Estimated by a model fitted to DFT

ML-r2SCAN+rVV10 run on Ir3Ge7(100)/Cu2CdSnTe4(001) (remark: this method failed a lab check: work of separation) finished: W_sep = 1.11 J m-2
ML-r2SCAN+rVV10 run on Ti5Si4(001)/KZnF3(100) (remark: this method failed a lab check: work of separation) finished: W_sep = 1.87 J m-2
ML-r2SCAN+rVV10 run on Au(110)/RuAs2(101) (remark: this method failed a lab check: work of separation) finished: W_sep = 2 J m-2
ML-r2SCAN+rVV10 run on NiSi2(111)/YAg(111) finished: W_sep = 2.52 J m-2
ML-r2SCAN+rVV10 run on CaF2(111)/K2PdCl6(111) finished: W_sep = 0.38 J m-2
ML-r2SCAN+rVV10 run on Ni(100)/TiO2(110) (P4_2/mnm) (remark: this method failed a lab check: work of separation) finished: W_sep = 1.52 J m-2
ML-r2SCAN+rVV10 run on TiN(100)/Nd(0001) finished: W_sep = 1.68 J m-2
ML-r2SCAN+rVV10 run on Zr2InN(10-10)/TiTe2(0001) finished: W_sep = 1.09 J m-2
ML-r2SCAN+rVV10 run on Y(0001)/Ca-terminated CaTiO3(010) (orthorhombic perovskite structure) stack (remark: this method failed a lab check: a work of adhesion's change between two substrates) finished: W_sep = 1.46 J m-2
ML-r2SCAN+rVV10 run on Pb(100)/Nb3Pt(110) finished: W_sep = 2.54 J m-2
ML-r2SCAN+rVV10 run on BP(110)/ZrGeTe4(010) finished: W_sep = 0.28 J m-2
ML-r2SCAN+rVV10 run on Zr(0001)/W2C(111) (ζ-Fe2N structure) stack (remark: this method has passed no lab check, and failed one on pairs that react) finished: W_sep = 4.35 J m-2
ML-r2SCAN+rVV10 run on Cu6Sn5(110)/cubic GeTe(100) (remark: this method failed a lab check: work of separation) finished: W_sep = 1.08 J m-2
ML-r2SCAN+rVV10 run on Pm-3m YbHg(110) on P63/mmc SrIn2P2(0001) (remark: this method failed a lab check: work of separation) finished: W_sep = 2 J m-2
ML-r2SCAN+rVV10 run on ZrTe2(0001)/LuRh2(110) finished: W_sep = 1.65 J m-2
ML-r2SCAN+rVV10 run on Hf5Te4(110)/V8N(110) finished: W_sep = 2.35 J m-2
ML-r2SCAN+rVV10 run on Fd-3m Ti2C(100) on P4/nmm PaAs2(001) finished: W_sep = 2.09 J m-2
ML-r2SCAN+rVV10 run on PdSi(101)/AgGaSe2(101) (remark: this method failed a lab check: work of separation) finished: W_sep = 1.13 J m-2
ML-r2SCAN+rVV10 run on I41md NbAs(101) on P63/mmc Nb4AlC3(0001) finished: W_sep = 3.72 J m-2
ML-r2SCAN+rVV10 run on Ti3AlC(111)/VNi3(112) finished: W_sep = 4.9 J m-2
ML-r2SCAN+rVV10 run on La2BiO2(101)/TiIr3(100) finished: W_sep = 2.5 J m-2
ML-r2SCAN+rVV10 run on Ru2Si(010)/cubic ZnS(110) (remark: this method failed a lab check: work of separation) finished: W_sep = 1.73 J m-2
ML-r2SCAN+rVV10 run on SrMg(100)/ThTe(110) finished: W_sep = 1.11 J m-2
ML-r2SCAN+rVV10 run on Re(0001)/tetragonal ZrO2(101) (remark: this method failed a lab check: work of separation) finished: W_sep = 1.63 J m-2